{"compound": "Bi in W at 750 K", "method": "ML-r2SCAN meta-GGA", "Gibbs energy of GB segregation [eV]": -2.3}